Machine-learning estimates, not calculations

At the ML-estimated r²SCAN+rVV10 level, anti-ThCr2Si2-type La₂BiO₂(101) on top of trigonal SiTe₂(011̄1) shows a work of separation W_sep of 1.06 J m-2.
According to ML-estimated r²SCAN+rVV10, hexagonal Hf₂S(101̄2) on top of cubic RuAl(100) has a work of separation W_sep of 5.21 J m-2.
According to ML-estimated r²SCAN+rVV10, P-3m1 MgBe2N2(0001) on R-3 MgPdF6(0001) has a work of separation W_sep of 2.83 J m-2.
According to ML-estimated r²SCAN+rVV10, cubic KMnF₃(111) on top of tetragonal MgSiAs₂(100) has a work of separation W_sep of 1.54 J m-2.
At the ML-estimated r²SCAN+rVV10 level, SiO₂(100) [P4₁2₁2] on top of tetragonal ZrO₂(100) shows a work of separation W_sep of 2.75 J m-2.
According to ML-estimated r²SCAN+rVV10, C15 ScNi₂(111) on top of trigonal Nd₂O₂Se(0001) (remark: this method failed a lab check: work of separation) has a work of separation W_sep of 1.8 J m-2.
At the ML-estimated r²SCAN+rVV10 level, P63/m Nb3Te4(10-10) on Pna21 BeSiN2(100) (remark: this method failed a lab check: work of separation) shows a work of separation W_sep of 1.33 J m-2.
At the ML-estimated r²SCAN+rVV10 level, the NiAl(110)/SrSnO₃(001) interface (remark: this method failed a lab check: a work of adhesion's change between two substrates) shows a work of separation W_sep of 2.07 J m-2.
According to ML-estimated r²SCAN+rVV10, Pm-3m TiRu(100) on Fm-3m DyH2(111) has a work of separation W_sep of 3.01 J m-2.
At the ML-estimated r²SCAN+rVV10 level, hexagonal CdSe(0001)B on top of hexagonal WSe₂(0001) shows a work of separation W_sep of 0.33 J m-2.
According to ML-estimated r²SCAN+rVV10, monoclinic LaVO₄(010) on top of orthorhombic CaBr₂(100) has a work of separation W_sep of 0.56 J m-2.
At the ML-estimated r²SCAN+rVV10 level, orthorhombic InI(010) on top of tetragonal InGaP₂(112) [zincblende (110)] shows a work of separation W_sep of 0.41 J m-2.